Machine-learning estimates, not calculations

With ML-estimated HSE06, we obtain for Cd at a Ga site next to In substituting for Ga in zinc-blende GaAs a fixed-charge binding energy (q = -1) of -0.03 eV.

With surrogate HSE06, we obtain for rhenium replacing a hafnium atom beside lanthanum substituting for hafnium in m-HfO2 a pair binding energy at total charge +2 of 0.89 eV.